Machine-learning estimates, not calculations

We ran surrogate hybrid DFT (HSE06) on a Mn interstitial defect paired with Ti incorporated on the Sn sublattice (Mnᵢ–Ti(Sn)) in tetragonal SnO and found that its E_bind for Fermi level in the middle of the gap (positive means attraction) is 0.26 eV.